# Approximate values from a learned model for known or invented materials (not first-principles results)

We ran ML-r²SCAN on cubic PtCu$_3$Ga$_3$ (Fm-3m, cubic) and found that its current spin polarization is 21 %.
We ran ML-r²SCAN on triclinic PdPt$_2$Ni$_7$ (P-1, triclinic) and found that its current spin polarization is 50 %.
When Ru2MnAu (P-1) is calculated with ML-r²SCAN, the current spin polarization is 15 %.
When monoclinic IrAl$_4$Ti$_2$Sc$_{18}$Hf$_4$ (Cm, monoclinic) is calculated with ML-r²SCAN, the current spin polarization is 1 %.
We ran ML-r²SCAN on Zr6Co5Cu (Immm) and found that its current spin polarization is 38 %.
When rhombohedral Ru$_9$Mg$_2$Y (R-3m, rhombohedral) is calculated with ML-r²SCAN, the current spin polarization is 7 %.
When cubic PtNiBaNb (F-43m, cubic) is calculated with ML-r²SCAN, the current spin polarization is 7 %.
When hexagonal TiV$_4$SiC$_2$ (P-6m2, hexagonal) is calculated with ML-r²SCAN, the current spin polarization is -5 %.
When tetragonal IrSb$_2$O$_6$ (P4$_2$/mnm, tetragonal) is calculated with ML-r²SCAN, the current spin polarization is 0 %.
We ran ML-r²SCAN on GdNi2B2 (I4/mmm) and found that its current spin polarization is 2 %.
We ran ML-r²SCAN on orthorhombic CuPtLa (Imma, orthorhombic) and found that its current spin polarization is -3 %.
When Hf3Zr9Cu2Pd4 (P-62m) is calculated with ML-r²SCAN, the current spin polarization is 3 %.
When Ba6Bi20Pd2Ru3Au3 (P-31m) is calculated with ML-r2SCAN+rVV10, the current spin polarization is 6 %.
We ran ML-r2SCAN+rVV10 on monoclinic Cu$_2$RuBa$_8$ (C2/m, monoclinic) and found that its current spin polarization is 0 %.
When Mo3NbNi12 (P4/mmm) is calculated with ML-r²SCAN, the current spin polarization is 17 %.
When Sr3Co2SeIr9 (I4/mmm) is calculated with ML-r2SCAN+U, the current spin polarization is 15 %.
When TiMnCo2Ir2Zn2 (P-4m2) is calculated with ML-r²SCAN, the current spin polarization is 17 %.
When HfMnNi2 (Fm-3m) is calculated with ML-r²SCAN, the current spin polarization is 23 %.
When orthorhombic IrFe$_2$In (Pbca, orthorhombic) is calculated with ML-r²SCAN, the current spin polarization is 58 %.
When CeCu2Au (Fm-3m) is calculated with ML-r²SCAN, the current spin polarization is -32 %.
When tetragonal Fe$_{17}$Ni$_{12}$Ge$_3$Rh$_2$ (P-4m2, tetragonal) is calculated with ML-r²SCAN, the current spin polarization is 73 %.
When monoclinic IrCr$_3$ (P2/m, monoclinic) is calculated with ML-r²SCAN, the current spin polarization is 6 %.
When LaZr5SnRu8 (Immm) is calculated with ML-r²SCAN, the current spin polarization is 5 %.
When monoclinic Zr$_2$UMg$_3$N$_6$ (C2/m, monoclinic) is calculated with ML-r²SCAN, the current spin polarization is 61 %.